Values estimated by a neural network for possibly hypothetical materials

Within ML-r2SCAN meta-GGA, a (301)-oriented surface of AlInCuO4 [I4_1/amd, No. 141] is found to have an adsorption energy of H by r2SCAN of -1.64 eV.
Within ML-r2SCAN+rVV10 with HSE06 band edges, Sm on U's site in AgCuUGaTe4 [I-4] (remark: further charges may be stable; 4f levels left out) is found to have a transition level above valence band (0/-1) of 0.27 eV.
Within ML-r2SCAN+rVV10 with HSE06 band edges, Ge_Bi in Ba2MgBiSb [Cmc2_1, No. 36] (remark: further charges may be stable) is found to have a transition level above valence band (0/-1) of 0.32 eV.
Within ML-r2SCAN+rVV10, amorphous Al49Si45Zr6 oxide (remark: a learned potential made the glass) is found to have a density of 2.81 g/cm³.
Within ML-r2SCAN meta-GGA, Sc3Ag2Sn4 [C2/m, No. 12] is found to have an estimated band gap of 0.00 eV.
Al4SiSe4 [I-4, No. 82] was studied in ML-HSEsol (remark: without LO-TO splitting), where its highest zone-center phonon frequency equals 463 cm-1.
Within ML-HSE06 hybrid DFT, Y7In3N2 [P4/n, No. 85] is found to have an estimated band gap of 0.00 eV.
Cd0.4375Mg0.5625S0.875Te0.125/In0.8125Ga0.1875As0.875Sb0.125 on InAs(001) was studied in ML-HSE06 with spin–orbit coupling (remark: this method failed a lab check), where its electron barrier from the first layer into the second equals -0.86 eV.